Estimated by a model fitted to DFT

At the ML-estimated r²SCAN+rVV10 level, P63/mmc Ti(0001) on Pm-3m TmIn3(111) shows a work of separation (WoS) of 2.93 J/m^2.

According to ML-estimated r²SCAN+rVV10, a Co(100) [Fm-3m]/InF3(01-12) [R-3c] stack (remark: this method failed a lab check: work of separation) has a work of separation (WoS) of 0.99 J/m^2.

At the ML-estimated r²SCAN+rVV10 level, I4/m Nb21S8(110) on I4/mmm In(101) shows a work of separation (WoS) of 2.95 J/m^2.

According to ML-estimated r²SCAN+rVV10, a Pd(111) [Fm-3m]/K2SnCl6(100) [Fm-3m] stack (remark: this method failed a lab check: work of separation) has a work of separation (WoS) of 0.4 J/m^2.

According to ML-estimated r²SCAN+rVV10, an In6S7(101) [P21/m]/NdOCl(001) [P4/nmm] stack has a work of separation (WoS) of 0.33 J/m^2.

At the ML-estimated r²SCAN+rVV10 level, a ThRh3(110) [Pm-3m]/SrRuO3(100) [Pnma] stack shows a work of separation (WoS) of 3.54 J/m^2.

According to ML-estimated r²SCAN+rVV10, Pnma SrNbO3(010) on Cmcm TiSi2(010) has a work of separation (WoS) of 2.63 J/m^2.

According to ML-estimated r²SCAN+rVV10, a XeF2(101) [I4/mmm]/In4Sn3O12(001) [P-1] stack has a work of separation (WoS) of 0.52 J/m^2.

According to ML-estimated r²SCAN+rVV10, Ru(0001) deposited on VB(101) (CrB type) (remark: this method has passed no lab check, and failed one on pairs that react) has an interfacial cleavage energy of 4.8 J/m^2.

According to ML-estimated r²SCAN+rVV10, a FeNi(100) [P4/mmm]/CsCuO(010) [Cmcm] stack (remark: this method failed a lab check: work of separation) has a work of separation (WoS) of 0.49 J/m^2.

At the ML-estimated r²SCAN+rVV10 level, a Fe4N(100) [Pm-3m]/CaO(100) [Fm-3m] stack (remark: this method failed a lab check: work of separation) shows a work of separation (WoS) of 1.53 J/m^2.

According to ML-estimated r²SCAN+rVV10, a BaAg5(0001) [P6/mmm]/Sb(0001) [R-3m] stack has a work of separation (WoS) of 0.92 J/m^2.

At the ML-estimated r²SCAN+rVV10 level, an YB4(001) [P4/mbm]/BaTiF6(01-12) [R-3m] stack (remark: this method failed a lab check: work of separation) shows a work of separation (WoS) of 1.42 J/m^2.

At the ML-estimated r²SCAN+rVV10 level, a PrB6(111) [Pm-3m]/K3As(10-10) [P63/mmc] stack (remark: this method failed a lab check: work of separation) shows a work of separation (WoS) of 0.75 J/m^2.

At the ML-estimated r²SCAN+rVV10 level, Mo(110) deposited on KMgF3(110) (cubic perovskite type) (remark: this method failed a lab check: a work of adhesion's change between two substrates) shows an interfacial cleavage energy of 0.73 J/m^2.

According to ML-estimated r²SCAN+rVV10, a La(111) [Fm-3m]/Li3P(0001) [P63/mmc] stack (remark: this method failed a lab check: work of separation) has a work of separation (WoS) of 1.01 J/m^2.